Estimates, from a fitted model

For each compound: ML-estimated volume per atom [Å^3]; ML-estimated thermal conductivity [W/(m K)]; ML-estimated T_m [K]
NaV3Ga3O12: 12.79, 2.43, 1282
B4 C1 I6 O1: 30.3, 2.49, 580
H1 I1 O1 Rb2: 29.2, 0.84, 679
PrRu3.6Ir0.4As12 (Im-3): 18.10, 2.91, 1516
BiHgPr5O10 (P21/c): 16.39, 1.09, 1787
Cl2 O1 Si1: 24.7, 2.51, 358
Au2 Ba1 O4 Sn1: 17.58, 2.34, 1312
Br2 C10 Ge1 O9 S1 W2: 19.60, 3.59, 781